Neural-network predictions for known or invented materials (not first-principles results)

With ML-r2SCAN, we obtain for YIn11N12 (Cmc2_1) a Tr(κ_L)/3 of the isotopically pure material at 300 K (BTE, r2SCAN functional) of 50 W m⁻¹ K⁻¹.
Calculations on Al2GaAs3 (I-4m2) (at 300 K) with ML-r2SCAN+rVV10 yield a lattice thermal conductivity without isotope scattering of 45 W m⁻¹ K⁻¹.
With ML-r2SCAN, we obtain for GeAs2O7 (P-1) a Tr(κ_L)/3 of the isotopically pure material at 300 K (BTE, r2SCAN functional) of 7.1 W m⁻¹ K⁻¹.
Calculations on LiNbS2 (P6_3/mmc) with ML-r2SCAN yield a Tr(κ_L)/3 of the isotopically pure material at 300 K (BTE, r2SCAN functional) of 14.2 W m⁻¹ K⁻¹.
Calculations on InGaO3 (R-3) (at 300 K) with ML-r2SCAN yield a lattice thermal conductivity without isotope scattering of 10.7 W m⁻¹ K⁻¹.
With ML-r2SCAN, we obtain for Zn3Ta2O8 (C2/c) a Tr(κ_L)/3 of the isotopically pure material at 300 K (BTE, r2SCAN functional) of 6.0 W m⁻¹ K⁻¹.
Calculations on Ag2BeGeTe4 (I-4) with ML-r2SCAN+rVV10 yield a Tr(κ_L)/3 of the isotopically pure material at 300 K (BTE, r2SCAN functional) of 1.56 W m⁻¹ K⁻¹.
With ML-r2SCAN+rVV10, we obtain for HgCd2SeS2 (Cmc2_1) a Tr(κ_L)/3 of the isotopically pure material at 300 K (BTE, r2SCAN functional) of 0.91 W m⁻¹ K⁻¹.
Calculations on GeSiS4 (R3) with ML-r2SCAN yield a Tr(κ_L)/3 of the isotopically pure material at 300 K (BTE, r2SCAN functional) of 4.7 W m⁻¹ K⁻¹.
With ML-r2SCAN+rVV10, we obtain for HgBe3Te4 (P-43m) (temperature: 300) a Tr(κ_L)/3 of the isotopically pure material at 300 K (BTE, r2SCAN functional) of 6.7 W m⁻¹ K⁻¹.
Calculations on KMn3Fe2O8(OH)3 (P6_3/m) (at 300 K) with ML-r2SCAN+U yield a lattice thermal conductivity without isotope scattering of 6.3 W m⁻¹ K⁻¹.
With ML-r2SCAN, we obtain for CaGa2As2 (R-3m) a Tr(κ_L)/3 of the isotopically pure material at 300 K (BTE, r2SCAN functional) of 8.0 W m⁻¹ K⁻¹.
With ML-r2SCAN+U, we obtain for Fe(MoO3)F (P2_1/c) (at 300 K) a lattice thermal conductivity without isotope scattering of 6.6 W m⁻¹ K⁻¹.
With ML-r2SCAN, we obtain for NiPdO3 (R3c) (at 300 K) a lattice thermal conductivity without isotope scattering of 34 W m⁻¹ K⁻¹.
Calculations on OsAsS (Pbca) with ML-r2SCAN+rVV10 yield a Tr(κ_L)/3 of the isotopically pure material at 300 K (BTE, r2SCAN functional) of 33 W m⁻¹ K⁻¹.
Calculations on CdNi2O3 (P6_3mc) (temperature: 300) with ML-r2SCAN+rVV10 yield a Tr(κ_L)/3 of the isotopically pure material at 300 K (BTE, r2SCAN functional) of 11.6 W m⁻¹ K⁻¹.